Formula; Space group; Method; Reflectance at a wavelength of 550 nm [%]
La4Zr12Ge3BiP8; P1; ML-r²SCAN; 44